Machine-learned estimates follow: all values approximate what the named method would give, and none is a calculation or measurement. Some random noise has been added.

ML-r²SCAN+rVV10 predicts the relaxed film-substrate work of separation for the interface between Os(0001) and delafossite-type PtCoO2(01-12) containing 7.2e14 F atoms per square centimetre (remark: this method has passed no lab check, and failed one on pairs that react) to be 1.43 J m-2.
ML-r²SCAN+rVV10 relaxed adhesion energy (work per area to split the interface, minimized over which surface keeps the impurity) for the W(110)/rock salt-type ZrC(110) boundary decorated with a sheet density of 8.0e14 O atoms per cm² (remark: this method has passed no lab check, and failed one on pairs that react): 2.8 J m-2.
For a system consisting of the Pd(001)/delafossite-type PdCoO2(01-12) stack with an amount of S equivalent to 1 ML between the layers (remark: not checked against measurements), the ML-r2SCAN relaxed film-substrate work of separation is about 0.70 J m-2.
The entry for Ag(111) in contact with TiSi2(111) (C49 type) across an interface containing H at 5.8 atoms per nm² (remark: not checked against measurements) records the ML-r2SCAN separation energy per unit area (after relaxation, impurity kept on the side that minimizes the energy) as about 1.1 J m-2.
If ML-r2SCAN is used for Cu3Au(111) bonded to ZrO2(101) (tetragonal zirconia type) with 8.8e14 atoms/cm² of Cl in between (remark: not checked against measurements), the resulting relaxed film-substrate work of separation is 0.2 J m-2.
Going by ML-r2SCAN, the relaxed separation work for the Co(0001)/orthorhombic perovskite-type LaScO3(100) junction incorporating S at a coverage of 1/2 ML (remark: not checked against measurements) should be 0.17 J m-2.
Density functional theory with ML-r²SCAN+rVV10 puts the interfacial work of separation for Ga2O3(010) (β-gallia type) covered first with 5.1 Al atoms per square nanometre and then with Cu(111) (remark: this method failed a lab check: a work of adhesion's change between two substrates) at about 2.2 J m-2.
